Estimates, from a fitted model

ML-estimated thermal expansion coefficient [ppm/K]
VSi₀.₉₅Ge₀.₀₅F₆.₅ is 19.1
Rb₆Ni₂O₅ is 26.4
K₅GaCo₃Ag₃Se₁₀ is 22.7
Fe₂GeO₅ (Pnnm) is 8.3
Tl₂AsHO₅ is 20.0
MgHfN₂ is 8.0
Er₃Ge₃PSe₁₃ is 11.7
KAsTe is 29.9
Zn₀.₇Cu₁.₃ is 18.8
CsPH₂S₄ (P2₁/m) is 29.6
Li2CaO2 is 17.0
Al₁.₉₇Fe₀.₀₃SiO₅ is 7.0
Sr3Fe2Si3O12 is 7.2
Al₂ZrO₅ is 8.1
KY(MoO₄)₂ is 14.3
LaBi₂ is 15.5